README: all listed values are machine-learned estimates of what the stated method would give and should not be cited as calculations or measurements. Some random noise has been added.

The ML-estimated r2SCAN meta-GGA data give the bulk-to-interface segregation energy for an interface between Ni$_{2}$Si (Co2Si type) and Ge (111) containing a single S interstitial (remark: an idealized interface) as -1.72 eV.
Turning to a substitutional As atom in the interfacial region of Ta/Ge (111) (remark: an idealized interface), the ML-estimated r2SCAN meta-GGA energy of segregation (dopant at the optimal interface site minus dopant in the semiconductor) amounts to -2.00 eV.
The value we adopt for the ML-estimated r2SCAN meta-GGA interfacial dopant segregation energy of the Co interstitial at the Sc$_{3}$Si$_{5}$/SiGe (110) interface (remark: an idealized interface) is about -2.67 eV.
Method: ML-estimated r2SCAN meta-GGA; property: interfacial dopant segregation energy; structure: one Sb atom in place of a host Si atom where Y meets Si (111) (remark: an idealized interface); value: about -2.0 eV.
Here the dopant segregation energy (positive if the dopant prefers the semiconductor interior to every interface site) for the Pd interstitial at the buried interface of Hf$_{3}$Si$_{2}$ (U3Si2 type)-covered Si (111) (remark: an idealized interface) is given by ML-estimated r2SCAN meta-GGA as -2.1 eV.
According to ML-estimated r2SCAN meta-GGA, the segregation energy (best interface site versus semiconductor bulk, negative values favour pile-up) for an extra Li atom between lattice sites at an interface site in the TaB$_{2}$ (AlB2 type)/Si (111) stack (remark: an idealized interface) equals -0.63 eV.
Result for an interstitial Co atom sitting between the a-Si$_{0.7}$Ge$_{0.3}$O$_{2}$ film and the Si (100) surface (remark: an idealized interface; a learned potential made the glass), ML-estimated r2SCAN meta-GGA level, best-site segregation energy (interface minus semiconductor interior): about -0.7 eV.
The short answer is that the ML-estimated r2SCAN meta-GGA dopant segregation energy (positive if the dopant prefers the semiconductor interior to every interface site) for Si on the Ge sublattice at the boundary between Ge (100) and a film of Sc$_{5}$Pb$_{3}$ (remark: an idealized interface) is 0.2 eV.
Result for an interface between Pd$_{5}$B$_{2}$ and Si (100) containing a single Zr interstitial (remark: an idealized interface), ML-estimated r2SCAN meta-GGA level, segregation energy (best interface site versus semiconductor bulk, negative values favour pile-up): -3.2 eV.
The ML-estimated r2SCAN meta-GGA result for the segregation energy (best interface site versus semiconductor bulk, negative values favour pile-up) of S on a host lattice site at the interface of SiGe (100) with an overlayer of Ta$_{5}$Si$_{3}$ (remark: an idealized interface) is -3.6 eV.
Method: ML-estimated r2SCAN meta-GGA; property: segregation energy per dopant atom; structure: W at an interstitial site at the plane of contact between Pd and Si (110) (remark: an idealized interface); value: -2.2 eV.
Method: ML-estimated r2SCAN meta-GGA; property: segregation energy (energy change on moving the dopant from inside the semiconductor to its most stable interface site); structure: one Zn atom in an interstitial position in the interfacial region of YIn$_{3}$/Si (100) (remark: an idealized interface); value: -2.00 eV.
ML-estimated r2SCAN meta-GGA | substitutional Al at the interface that Si (110) forms with Au (fcc) (remark: an idealized interface) | segregation energy (dopant energy at the best interface site minus that inside the semiconductor) | -1.03 eV
